{"compound": "DyZr₃H₆F₉", "space_group": "R-3c", "method": "ML-r2SCAN+U", "E_f [eV atom⁻¹]": -2.77}
{"compound": "half-Heusler ScPtBi", "method": "ML-r²SCAN", "modulus of rigidity (G) [GPa]": 49}
{"compound": "film of Ag(111) on LaPO₄(010) (monazite type)", "method": "ML-r2SCAN+rVV10 with HSE06 band edges", "Schottky barrier to the conduction band [eV]": 3.60}
{"compound": "(001)-oriented Ba₅Bi₄ surface", "space_group": "Cmce", "system": "from the bulk band edges", "method": "ML-r2SCAN+rVV10", "IP [eV]": 2.42}
{"compound": "Sc2BeGe2", "space_group": "Cmce", "method": "ML-PBEsol", "modulus of rigidity (G) [GPa]": 67}
{"compound": "cubic PbS(100) on cubic BaMoO₃(100)", "method": "ML-r2SCAN+rVV10", "remark": "this method failed a lab check", "W_sep [J m-2]": 1.42}
{"compound": "K₃AuSn₄", "space_group": "P2", "system": "at 300 K", "method": "ML-r²SCAN", "lattice thermal conductivity without isotope scattering [W m-1 K-1]": 0.45}
{"compound": "BaHfAl", "space_group": "P4/nmm", "method": "ML-r²SCAN", "E_f [eV atom⁻¹]": -0.10}
{"compound": "Au(100)/ML GaSe junction", "method": "ML-r2SCAN+rVV10 with HSE06 band edges", "remark": "this method failed a lab check", "Schottky barrier to the conduction band [eV]": 0.99}
{"compound": "Ga₂InO₃", "space_group": "Cm", "method": "ML-r2SCAN, from the Fermi surface", "direction-averaged plasma frequency [eV]": 3.72}
{"compound": "Mg₂V₄Zn₃Ge₂C", "space_group": "P1", "method": "ML-r²SCAN", "modulus of rigidity (G) [GPa]": 67}
{"compound": "cubic CdS(100) grown on tetragonal ThOTe(001)", "method": "ML-r2SCAN+rVV10 with HSE06 band edges", "valence-band offset (CdS minus ThOTe) [eV]": -0.47}